Estimates, from a fitted model

Table. ML-estimated electronic permittivity.
Al$_{0.64}$In$_{0.1235}$Mn$_{0.0065}$Ga$_{0.23}$P = 7.9
magnesium tin phosphide MgSnP$_2$ = 7.9
LuI$_3$O$_9$ = 4.1
barium scandium zinc oxide Ba$_2$Sc$_{12}$Zn$_2$O$_{22}$ = 4.1
CrPSe4 = 9
SnZr2S6 = 7.3
Ge$_3$(HoO$_3$)$_4$ = 3.4
RbTlGeS4 = 4.8